Rough figures, taken from calculations and perturbed at random

polar orthorhombic HfO2, substitutional Ti on the Hf site with the Y-on-Hf substitution as its nearest neighbour / approximate HSE06 / 0/-1 thermodynamic level (from VBM): 0.69 eV
monoclinic ZrO2 in P21/c, nearest-neighbour configuration of a single Ge atom replacing Zr and Y on the Zr sublattice / approximate HSE06 / transition level above valence band (0/-1): 1.35 eV